The following values are all machine-learning estimates of the named functional's results, rather than calculations or measurements. Some random noise has been added.

As for tetragonal zirconia-type HfO2(101) covered first with 6.7 F atoms per square nanometre and then with Ir(111) (remark: this method failed a lab check: a work of adhesion's change between two substrates), the relaxed film-substrate work of separation with ML-predicted r2SCAN+rVV10 comes out at about 1.6 J/m2.
The predicted pair binding energy (neutral charge states, negative if unbound) for Br occupying one Si site adjacent to the Mn_Ge substitutional defect in SiGe, using ML-predicted HSE06, is 1.9 eV.
ML-predicted r2SCAN interfacial dopant segregation energy for one Ag atom in an interstitial position at the interface of Si(110) with an overlayer of TiPt3 (relaxed from COD 1539263) (remark: an idealized interface): -2.40 eV.
As for the Gd3Si5 (AlB2 type with ordered vacancies)/Si(110) interface with interstitial Ni (remark: an idealized interface), the segregation energy with ML-predicted r2SCAN comes out at about -2.0 eV.
With ML-predicted r2SCAN+rVV10, the film-substrate work of separation (including relaxation, with the impurity remaining on the surface where it is more stable) for Os(0001) on fluorite-type CaF2(111) with 3.4e14 N atoms per square centimetre trapped beneath the film (remark: this method failed a lab check: a work of adhesion's change between two substrates) is about 0.5 J/m².
